These calculated values have been blurred a little, so none is exact

## α-Al2O3 (R-3c), Zr occupying one Al site immediately neighbouring substitutional La on the Al site
approximate HSE06 results
complex binding energy for total charge +1: 0.09 eV

## rutile SnO2, N on O's site next to interstitial H
approximate HSE06 results
position of the +2/+1 level above the VBM: 0.72 eV

## 4H-SiC (P63mc), complex of Be on the Si site and substitutional Ti on the Si sublattice
approximate HSE06 results
neutral complex dissociation energy: 0.27 eV

## ZrSiO4 (I41/amd), interstitial La diffusion, zircon-type, charge +3
approximate r2SCAN results
remark: In r2SCAN a form with the displaced host atom further from the guest, or the host further rearranged, lies up to 0.2 eV below the lowest compact form
hopping barrier for long-range diffusion (along [0 0 1]): 1.81 eV

## CoSi2, vacancy-assisted Zr on Co sites (with V_Co), fluorite-type
approximate r2SCAN results
migration enthalpy (in all three dimensions): 2.13 eV

## monoclinic HfO2 (P21/c), one Sc atom in place of a host Hf atom adjacent to La on the Hf sublattice
approximate HSE06 results
remark: the host may rearrange around La_Hf–Sc_Hf(0)
binding energy (positive if they attract) (between neutral defects): 1.66 eV

## HfZrO4 (Pc), Y on Zr's site next to interstitial H, an ordered alloy
approximate HSE06 results
ε(+1/0) − E_V: 0.37 eV

## β-Ga2O3, single Hf atom replacing Ga paired with F on the O sublattice at nearest-neighbour distance
approximate HSE06 results
binding energy of the neutral pair: -0.41 eV

## diamond (C), S_C substitutional defect in the first coordination shell of the S-on-C substitution
approximate HSE06 results
thermodynamic +1/0 level above the valence band: 2.93 eV

## α-quartz SiO2, single C atom replacing Si paired with an extra K atom between lattice sites at nearest-neighbour distance
approximate HSE06 results
remark: the host may rearrange around C_Si–K_i(-1)
transition level below conduction band (0/-1): 1.86 eV

## rutile TiO2, Nb_Ti substitutional defect immediately neighbouring Mg at a site normally held by Ti
approximate HSE06 results
remark: sensitive to the host's soft mode; the host may rearrange around Mg_Ti–Nb_Ti(+1)
defect-pair binding energy for Mg_Ti(0) + Nb_Ti(+1) → Mg_Ti–Nb_Ti(+1): -0.17 eV

## rhombohedral LaAlO3, V_Al-H_i pair
approximate HSE06 results
remark: at or just beyond a band edge in HSE06
transition level above valence band (-2/-4): 5.43 eV

## wurtzite AlN, one Hf atom in place of a host Al atom in the first coordination shell of the Ga-on-Al substitution
approximate HSE06 results
energy gain upon Ga_Al(0) + Hf_Al(-1) → Ga_Al–Hf_Al(-1): 0.44 eV

## crystalline InGaZnO4, with Ga and Zn ordered in rows, substitutional W on the In sublattice paired with a vacancy on the Ga site
approximate HSE06 results
remark: W_In–v_Ga(0) can rearrange into a lower defect; W_In–v_Ga can rearrange into a lower defect
transition level above valence band (0/-1): 2.7 eV

## wurtzite GaN (P63mc), nearest-neighbor pair of C substituting for Ga and Al on the Ga site
approximate HSE06 results
complex binding energy with E_F at the valence band's top: 0.33 eV

## bulk 2H-WSe2, H interstitial with charge +1
approximate r2SCAN results
migration barrier (within the (0 0 1) plane): 1.49 eV

## bixbyite Y2O3, Ca on Y's site next to Ge on Y's site
approximate HSE06 results
binding energy of the complex formed via Ca_Y(0) + Ge_Y(+1) → Ca_Y–Ge_Y(+1): 0.51 eV

## zinc-blende InP, Be on In's site next to P on In's site
approximate HSE06 results
complex binding energy with E_F at the valence band's top: 0.69 eV

## fluorite CaF2, V_F vacancy paired with a missing F atom
approximate HSE06 results
transition level below conduction band (+1/0): 1.98 eV

## bixbyite In2O3, single H interstitial adjacent to a vacancy left by a missing In atom
approximate HSE06 results
binding energy of the neutral pair: 1.72 eV

## bixbyite Sc2O3, Zr substituting for Sc next to the V_O defect
approximate HSE06 results
binding energy for all-neutral constituents: 0.55 eV

## zinc-blende GaP, Ta on interstitial sites with charge +2, unpaired electrons: 3
approximate r2SCAN results
remark: If the spin changes on the way, to 1 unpaired electrons, the barrier in r2SCAN could be as low as 1.89 eV; If the spin changes on the way, to 1 unpaired electrons, the barrier in HSE06 could be as low as 2.06 eV
kinetic barrier to long-range diffusion (in all three dimensions): 1.81 eV

## zinc-blende GaAs, Ga_As-Li_i complex
approximate HSE06 results
stabilization energy of the pair in Ga_As(-1) + Li_i(+1) → Ga_As–Li_i(0): 0.69 eV

## silicon, C occupying one Si site next to the C-on-Si substitution
approximate HSE06 results
binding energy for all-neutral constituents: -1.57 eV

## rock-salt MgO, nearest-neighbor pair of a Sc_Mg substitution and aluminum replacing a magnesium atom
approximate HSE06 results
remark: at or just beyond a band edge in HSE06
ε(+1/0) − E_V: 7.03 eV

## alpha-quartz GeO2 (P3121), O monovacancy and the H interstitial on neighbouring sites
approximate HSE06 results
ε(+1/-1) − E_V: 4.82 eV

## cubic BN, C on B's site next to Mg on B's site
approximate HSE06 results
E_B (neutral): 5.68 eV

## ZnO, Ta in interstitial configuration with charge +5, wurtzite
approximate HSE06 results
remark: In r2SCAN a form with the displaced host atom further from the guest, or the host further rearranged, lies up to 0.8 eV below the lowest compact form
kinetic barrier to long-range diffusion (within the (0 0 1) plane): 1.44 eV

## α-Ge, nearest-neighbor pair of tin on the germanium site and substitutional aluminum on the germanium sublattice
approximate HSE06 results
binding energy with pair and constituents neutral: -0.08 eV

## Co (P63/mmc), Nb migration by the vacancy mechanism, hcp, on Co's site, paired with a vacancy of Co
approximate r2SCAN results
migration enthalpy (in all three dimensions): 1.06 eV